| crystal | theory | remark | result |
|---|---|---|---|
| Si21.8Al9.1Y5.4O60.5N3.2 glass | ML-r2SCAN meta-GGA | a learned potential made the glass | predicted energy gap including band tails 4.18 eV |
| cubic Al(100) on top of trigonal CaMg2As2(10-11) | ML-r2SCAN+rVV10 with HSE06 band edges | this method failed a lab check | n-type SBH 1.06 eV |